README: all listed values are machine-learned estimates of what the stated method would give and should not be cited as calculations or measurements. Some random noise has been added.

Evaluating the binding energy (positive if they attract) (between neutral defects) for a bromine-on-oxygen substitution adjacent to a scandium-on-magnesium substitution in rock-salt MgO with ML-predicted HSE gives about 0.6 eV.
If ML-predicted HSE is used for the sodium-oxygen pair (Na_Al–O_i) in θ-Al2O3, the resulting E_bind (positive means attraction) for neutral defects is 1.37 eV.
Our ML-predicted HSE estimate of the pair stabilization energy (energy saved by combining two neutral defects into a neutral complex) for the nearest-neighbour pair of a single Sb atom replacing Mo and an added Fe atom on top of the layer in monolayer MoSe2 is about 2.49 eV.
Within ML-predicted HSE, the defect-pair binding energy (all species neutral, positive for attraction) for the nearest-neighbour configuration of substitutional vanadium on the W site and the Mn adatom in monolayer WSe2 comes to about 2.84 eV.
The value we adopt for the ML-predicted HSE pair binding energy for neutral pair from neutral constituents (energy released on pairing) of an As–W defect pair (As_In–W_i) in InGaZnO4 (No. 10, ordered alloy structure) is 2.0 eV.
For the zirconium-gallium pair (Zr_N–Ga_N) in disilicon dinitride oxide (Cmc2₁), ML-predicted HSE gives the Eb (positive means attraction) for neutral pair from neutral constituents as 1.7 eV.
Estimated binding energy (positive if they attract) (between neutral defects) for the Hf self-interstitial complexed with H on the O site (Hf_{i}–H_{O}) in ordered Hf0.5Zr0.5O2 (Pc, #7, ordered alloy phase) (ML-predicted HSE): about 1.30 eV.
Based on ML-predicted HSE, the binding energy of the complex (isolated defects minus complex) for neutral defects for the S_{O}–Te_{O} center in cuprite (cuprous oxide) is estimated at -0.40 eV.
